Rough figures, taken from calculations and perturbed at random

approximate HSE06 predicts that Ga substituting for Al next to substitutional Ga on the Al site in α-Al2O3 [R-3c] (remark: some electrons of Ga_Al–Ga_Al(-2) may be the host's own) has a transition level above valence band (0/-2) of 7.2 eV.